ML estimates

We ran ML-r2SCAN+rVV10 on BaSr3O4 (space group Pm-3m) and found that its electron effective mass is 0.52 m0.
We ran ML-r2SCAN+rVV10 on cesium metatitanate (Cs$_{2}$TiO$_{3}$) (space group Cmcm, #63) and found that its bulk elastic modulus is 49.1 GPa.
When Nb$_{2}$In$_{2}$O$_{7}$ (space group P1, #1) is calculated with ML-HSE06, the high-frequency dielectric constant is 5.48.
We ran ML-HSE06 on lead diselenide (PbSe$_{2}$) (space group Pa-3, #205) and found that its high-frequency dielectric constant is 9.6.
When the Al$_{0.3125}$Ga$_{0.6875}$As$_{0.5}$P$_{0.5}$/Hg$_{0.3125}$Zn$_{0.6875}$Se heterojunction (substrate: GaAs(001)) is calculated with ML-HSE06 + spin-orbit coupling (remark: this method failed a lab check), the conduction band offset ΔE$_{c}$ (positive if lower in Al$_{0.3125}$Ga$_{0.6875}$As$_{0.5}$P$_{0.5}$) is -0.82 eV.
When VCaP$_{4}$O$_{12}$ (space group C2/c, #15) is calculated with ML-r2SCAN+U and HSE06, the high-frequency dielectric constant is 2.48.
When a missing F atom in Sr$_{2}$BaBO$_{4}$F (space group I4/mcm, #140) is calculated with ML-DD-RSH-CAM (remark: further charges may be stable), the (+1/0) thermodynamic transition level above the valence band edge is 4.78 eV.
We ran ML-r2SCAN on Bi$_{4}$BaSi$_{3}$O$_{13}$ (space group P6$_{3}$, #173) and found that its effective mass of a hole (m*$_{h}$) is 3.6 m0.